Estimated by a model fitted to DFT

With ML-predicted HSE06, we obtain for Ta on Si's site next to interstitial F in 4H-SiC in P63mc a binding energy of the complex (positive means attraction) for neutral defects of 3.47 eV.